Estimated by a model fitted to DFT

{"formula": "HfZrO4", "sg": "Pc", "case": "Ga on Hf's site next to S on O's site, an ordered alloy", "xc": "ML-estimated DFT-HSE06", "binding energy (energy released on pairing) for Fermi level at the conduction band minimum [eV]": 0.86}
{"formula": "4H-SiC", "sg": "P6_3mc", "case": "F atom occupying a C lattice site neighboring interstitial Cu", "xc": "ML-DFT-HSE06", "binding energy (energy released on pairing) for (F(C)-Cu(i))¹⁺ from F(C)¹⁺ + Cu(i)⁰ [eV]": 1.68}
{"formula": "zinc-blende Si0.5Ge0.5", "case": "Bi atom occupying a Ge lattice site neighboring interstitial O, ordered mixed crystal", "xc": "ML-estimated DFT-HSE06", "binding energy (energy released on pairing) for (Bi(Ge)-O(i))¹⁺ from Bi(Ge)¹⁺ + O(i)⁰ [eV]": 0.03}
{"formula": "rutile GeO2", "sg": "P4_2/mnm", "case": "Sb atom occupying a Ge lattice site neighboring interstitial Co", "xc": "ML-estimated DFT-HSE06", "binding energy (energy released on pairing) for (Sb(Ge)-Co(i))⁰ from Sb(Ge)¹⁺ + Co(i)¹⁺ + 2 e⁻ [eV]": -0.15}